Estimated by a model fitted to DFT

| Compound | Symmetry | System | Theory | Result |
|---|---|---|---|---|
| zircon, ZrSiO4 | - | interstitially diffusing Br in charge state +1 | surrogate HSE06 | activation energy for migration 0.28 eV |
| hafnon, HfSiO4 | - | +1 state of the Te_O-V_O pair | ML-estimated HSE06 | long-range migration barrier 4.04 eV |
| C | Fd-3m | Cr atom at an interstitial site with charge +3, diamond-cubic | ML-predicted r2SCAN | hopping barrier for long-range diffusion 2.05 eV |
| Ta | - | F_Ta-V_Ta pair, bcc | ML-r2SCAN | migration barrier 1.07 eV |